Formula	Symmetry	Functional	Remark	Result
Be1 Ge3 O23 Zr8	Pmc2<sub>1</sub>, #26	ML-r²SCAN	-	bulk modulus K 194 GPa
amorphous Nb75Sc25 oxide	-	ML-r²SCAN+rVV10	a learned potential made the glass	formation energy relative to the pure elements -3.1 eV atom⁻¹
Ba2La	I4/mmm	ML-r²SCAN	-	ΔH<sub>f</sub> 0.1 eV atom⁻¹
rubidium cadmium chloride	Pnma, #62	ML-r²SCAN and r²SCAN+rVV10	-	clamped-ion dielectric permittivity ε(∞) 3.0
amorphous Si82Cu18 oxynitride with 44% N	-	ML-r²SCAN+rVV10	a learned potential made the glass	mass density (ρ) 3.0 g/cm3
Re3Zr on amorphous SiO2	-	ML-r²SCAN	a learned potential made the glass; this method failed a lab check	effective workfunction Φ<sub>eff</sub> 3.9 eV
Bi2Ni2S5	P-3	ML-r²SCAN+rVV10	-	predicted energy gap 0.4 eV
a-Al<sub>2</sub>O<sub>3</sub> covered by largely disordered Ag<sub>3</sub>Ru	-	ML-r²SCAN	a learned potential made the glass	unrelaxed W<sub>sep</sub> 0.9 J m-2
a-SiO<sub>2</sub>/PaO_x/a-HfO<sub>2</sub>	-	ML-r²SCAN	a learned potential made the glass; this method failed a lab check; the HfO2 is largely crystalline	V<sub>t</sub> shift -0.21 V
Pt<sub>3</sub>Si in contact with ZnSe(001)	-	ML-r²SCAN with HSE06 band edges	this method failed a lab check	n-type SBH 1.2 eV
AgIn<sub>5</sub>Se<sub>8</sub>(001)/cubic ZrO<sub>2</sub>(110) stack, coincidence cell 2	-	ML-r²SCAN+rVV10	this method failed a lab check	ideal work of separation (W<sub>sep</sub>) 0.6 J m-2
Ag4 F3 I3 K1 Tl1	Pm, #6	ML-HSE	-	predicted energy gap 2.8 eV
gamma-Ba<sub>4</sub>Ta<sub>2</sub>O<sub>9</sub>	P6<sub>3</sub>/m, #176	ML-r²SCAN+rVV10	-	bulk modulus K 87 GPa
Ge2 La1 Pt5	Immm, #71	ML-r²SCAN	-	rigidity modulus 54 GPa
ZrGa<sub>2</sub> in contact with AlGaN<sub>2</sub>(0001)	-	ML-r²SCAN	-	interfacial energy 1.2 J m-2
Ba3 O9 Pa2 Sr1	C2, #5	ML-r²SCANh	-	ΔH<sub>f</sub> -3.5 eV atom⁻¹